# Machine-learning estimates for materials that may not exist

| crystal | symmetry | functional | plasma frequency [eV] |
|---|---|---|---|
| CuGaPdV | F-43m | ML-r2SCAN meta-GGA | 3.56 |
| La5Sr | P4/mmm | ML-r2SCAN meta-GGA | 2.44 |
| Au4MgSn3Y2 | P-4m2 | ML-r2SCAN meta-GGA | 4.35 |
| Gd5Ni | P4/mmm | ML-r2SCAN meta-GGA | 2.55 |
| Ge4Ta3Zr2 | P2_1/c | ML-r2SCAN meta-GGA | 3.21 |
| BaGe3SrY2 | I4/mmm | ML-r2SCAN meta-GGA | 1.32 |
| AuBa2Zn2 | P-4 | ML-r2SCAN meta-GGA | 2.76 |
| CuPt4Te8 | F-43m | ML-r2SCAN meta-GGA | 2.58 |